Estimated by a model fitted to DFT

The P_O–Ag_Hf complex in monoclinic hafnium dioxide (P21/c) was studied in surrogate HSE, where its pair binding energy (neutral defects, energy cost of separating the pair) equals 6.45 eV.
Within ML-HSE, the V_Ga–P_Ga complex in wurtzite gallium(III) nitride (P63mc) is found to have a pair binding energy (P_Ga²⁺ + V_Ga²⁻ ⇌ (P_Ga–V_Ga)⁰, energy cost of separating the pair) of 2.49 eV.
Within surrogate HSE, C on O's site next to La on Ti's site in anatase TiO2 (I41/amd) (remark: shallow levels aren't counted) is found to have a (−/3−) level relative to the valence band maximum of 3.62 eV.
Within surrogate HSE, the Na_Al–Hf_Al complex in sapphire (aluminium oxide) (remark: shallow levels aren't counted) is found to have a (2−/3−) level relative to the valence band maximum of 8.1 eV.